Au(001) on AlN(11−20) (wurtzite structure) was studied in ML-r2SCAN+rVV10 with HSE06 band edges, where its electron injection barrier equals 3.32 eV.
Nb<sub>2</sub>Mn<sub>3</sub>O<sub>10</sub> (P4<sub>2</sub>/mnm) was studied in ML-r2SCAN+U (remark: without LO-TO splitting), where its ω<sub>max</sub>(Γ) equals 799 cm-1.
Within an ML model of the study of a defect (r2SCAN, against HSE06's band edges), the Pd<sub>Ga</sub> defect in Ga<sub>36</sub>AsN<sub>35</sub> (P3m1) (remark: further charges may be stable) is found to have a formation energy of the defect with the Fermi level at mid-gap, under growth conditions that favour it of 5.55 eV.
Y<sub>3</sub>CeRb<sub>3</sub>Se<sub>8</sub> (R-3m) was studied in ML-HSE06, where its predicted bandgap energy equals 2.02 eV.
Within ML-r2SCAN+rVV10, a-Nb<sub>94</sub>B<sub>4</sub>N<sub>2</sub> (density 3.268 g/cm³) (remark: a learned potential made the glass) is found to have a Young's modulus of 241 GPa.
Within ML-r2SCAN with HSE06 band edges, the Pd<sub>Y</sub> defect in Y<sub>3</sub>LuO<sub>6</sub> (C2) (defect formation energy minimized over growth conditions) (remark: further charges may be stable) is found to have a defect formation energy with E<sub>F</sub> halfway between the VBM and CBM of 2.03 eV.
Within ML-r2SCAN+rVV10, a-Fe<sub>47</sub>P<sub>16</sub>O<sub>6</sub>H<sub>31</sub> (density 2.526 g/cm³) (remark: a learned potential made the glass) is found to have a formation energy E<sub>f</sub> of 0.04 eV/atom.
W<sub>63</sub>Zr<sub>37</sub> amorphous alloy was studied in ML-r2SCAN (remark: a learned potential made the glass), where its volumetric mass density equals 13.32 g cm⁻³.
Within ML-HSE06 + SOC, In0.1875Al0.8125P/GaAs0.375Sb0.625 on GaAs0.375Sb0.625(110) (remark: this method failed a lab check) is found to have a VBO (In<sub>0.1875</sub>Al<sub>0.8125</sub>P − GaAs<sub>0.375</sub>Sb<sub>0.625</sub>) of -1.08 eV.
InSmBa<sub>2</sub>Te<sub>5</sub> (Cmc2<sub>1</sub>) was studied in ML-r2SCAN, where its bulk modulus equals 29.0 GPa.
Ir<sub>4</sub>Co<sub>5</sub>Fe<sub>15</sub>Cr<sub>8</sub> (Amm2) was studied in ML-r2SCAN, where its predicted bandgap energy equals 0.00 eV.
AlAgSeS (Pmm2) was studied in ML-r2SCAN+rVV10, where its modulus of rigidity equals 17.8 GPa.